Surrogate-model predictions

diamond cubic Si, Sb_Si-Na_i pair / estimated HSE06 / binding energy (positive if they attract) (between neutral defects): -0.05 eV
monoclinic HfO2, Al_Hf-V_Hf complex / ML-HSE06 / pair binding energy at total charge -3: 0.76 eV
beta-Ga2O3 (space group C2/m), complex of Be on the Ga site and a Cl_i interstitial / estimated HSE06 / E_B (neutral): 3.02 eV
Hf0.5Zr0.5O2 in hafnia's polar orthorhombic form, with Hf and Zr in alternate (001) planes, As substituting for Zr next to Ga at a Hf site / ML-HSE06 / energy gain upon As_Zr(+1) + Ga_Hf(+1) → As_Zr–Ga_Hf(+2): 0.38 eV
bixbyite In2O3, Zr substituting for In next to a Li atom at an interstitial site / surrogate HSE06 / binding energy (Fermi level at mid-gap): -0.35 eV
4H-SiC, Mg_C-P_Si pair / surrogate HSE06 / association energy for Mg_C(-2) + P_Si(+1) → Mg_C–P_Si(-1): 1.99 eV
InGaZnO4 (space group P2/m), Fe replacing an In atom paired with a H interstitial, an ordered alloy / ML-HSE06 / binding energy at E_F = the conduction band's bottom: 0.8 eV
2H-MoS2, nearest-neighbour pair of one Cu atom in place of a host Mo atom and P at a site normally held by S / estimated HSE06 / binding energy of the complex formed via Cu_Mo(0) + P_S(-1) → Cu_Mo–P_S(-1): 0.83 eV
wurtzite AlN (space group P63mc), first-neighbour pair formed by the Ni_i defect and a vacancy left by a missing N atom / ML-HSE06 / binding energy at E_F = mid-gap: 1.19 eV
α-quartz SiO₂, Si monovacancy paired with a vanadium interstitial / ML-predicted HSE06 / complex binding energy (isolated defects minus complex) for V(Si)⁻⁴ + vanadiumᵢ⁺¹ ⇌ (V(Si)–vanadiumᵢ)⁻³: 5.44 eV
monoclinic ZrO2, N_O-Zn_Zr pair / ML-estimated HSE06 / binding energy (positive if they attract) (Fermi level at the conduction band's bottom): -0.44 eV
rock-salt MgO, C_i interstitial paired with an extra, interstitial sodium atom / ML-HSE06 / binding energy (positive if they attract) (C_i(+1) + Na_i(+1) → C_i–Na_i(+2)): -0.24 eV